Machine-learning estimates, not calculations

bcc sodium(100) on cubic HfW2(100) was studied in ML-r2SCAN+rVV10, where its work of separation equals 1.62 J/m2.

Within ML-r2SCAN+rVV10, rutile iridium oxide (110) on orthorhombic YGe3(010) is found to have a work of separation of 3.79 J/m2.